Surrogate-model predictions

Task: estimate the ML-predicted r2SCAN+rVV10 result for Fd-3m LaRh2(111)/P21/m V2O5(001) (remark: this method failed a lab check: work of separation).
Answer: ideal work of separation 2.85 J m⁻²

Task: estimate the ML-predicted r2SCAN+rVV10 result for a Sb(0001) coating on HfSi2(111) (remark: this method has passed no lab check, and failed one on pairs that react).
Answer: ideal work of separation 0.8 J m⁻²